A fitted model's guesses for known or invented materials

ML-r2SCAN gives Fr2NaGdF6 (Fm-3m) a hole mass of 12 mₑ. ML-r2SCAN+rVV10 gives triclinic C15H11ClO4 (#2) a hole mass of 9 mₑ. ML-r2SCAN+rVV10 predicts that tetragonal Cs2CeY2S6 (#119) has a hole mass of 1.4 mₑ. ML-r2SCAN+rVV10 predicts that tetragonal Ba11V6S28 (#85) has a hole mass of 4 mₑ. ML-r2SCAN+rVV10 gives monoclinic Ag3LaAc2O6 (#12) a hole mass of 2.4 mₑ. ML-r2SCAN gives monoclinic AgCrHfS4 (#10) a hole mass of 0.6 mₑ. ML-r2SCAN+U+rVV10 predicts that monoclinic HWBr6 (#15) has a hole mass of 3 mₑ. ML-r2SCAN predicts that trigonal SrMg2S3 (#164) has a hole mass of 0.9 mₑ. ML-r2SCAN, without spin-orbit coupling, averaged at 300 K, over all directions predicts that Ca7Ag16HgTe16 (P2/m) has a mean hole effective mass mh* of 0.5 mₑ. ML-r2SCAN+rVV10 gives tetragonal Cs2NbO5F (#107) a hole mass of 6 mₑ. ML-r2SCAN+U gives Rb2Ca2Si3O9 (Pc) a hole mass of 16 mₑ. ML-r2SCAN+U predicts that Al3TlF6 (Fm-3m) has a hole mass of 2.1 mₑ. ML-HSE06 with spin-orbit coupling where it matters, averaged at 300 K gives trigonal Zn3AsP7 (#157) a direction-averaged hole mass from HSE06 of 0.5 mₑ. ML-r2SCAN predicts that FrPd2O3 (R-3m) has a hole mass of 2.2 mₑ. ML-r2SCAN+U+rVV10 gives La4H4Mn3O10As2 (P-1) a hole mass of 8 mₑ. ML-r2SCAN+rVV10 gives triclinic C32H36Br2Pd4 (#2) a hole mass of 11 mₑ. ML-r2SCAN+rVV10 gives triclinic CsZr2I3Br6 (#2) a hole mass of 2.6 mₑ. ML-r2SCAN+rVV10 gives Cs3Y2BiSe3S3 (C2/m) a hole mass of 1.5 mₑ. ML-r2SCAN predicts that monoclinic LiYSiO4 (#14) has a hole mass of 4 mₑ. ML-r2SCAN+rVV10 gives rhombohedral TlScSe2 (#166) a hole mass of 0.26 mₑ. ML-r2SCAN+rVV10 gives monoclinic Cr(O2)F2 (#12) a hole mass of 13 mₑ. ML-r2SCAN+rVV10 gives C19H38O7 (P1) a hole mass of 15 mₑ. ML-r2SCAN+rVV10 predicts that Sn3PbBr8 (Fmmm) has a hole mass of 1.0 mₑ. ML-r2SCAN+rVV10 gives Rb2PuBr2H4 (C2/m) a hole mass of 8 mₑ.